Estimates, from a fitted model

# ML-estimated volume per atom [Å³/atom]; ML-estimated formation enthalpy [eV atom⁻¹]
USiO is 16.17 -2.01
SrTh2S5 is 23.7 -2.34
BrNpO2 is 20.0 -2.89
UBS is 15.77 -1.25
Cl4K2O2Pu is 25.3 -2.26
Br5PaTe3 is 34.2 -0.95
rhombohedral H3O6Pu3Sm (R3m) is 12.37 -2.77
Po2YbZn2 is 29.2 -0.68
AcK3O8V2 is 16.81 -2.74
trigonal Ga2Ge2Th (P-3m1) is 21.2 -0.48
Ga4Na3O24U3V3 is 13.95 -2.60
UPr1.8La0.2 is 31.4 0.02
O4SmU is 13.74 -3.79
triclinic Ca2Na2US4O1.8Se0.2 (P-1) is 21.1 -2.21
monoclinic BaCaO9P2Th (P21/c) is 13.77 -3.40
plutonium dihydride is 12.56 -0.61
monoclinic H2O25Th12 (C2/m) is 14.56 -3.88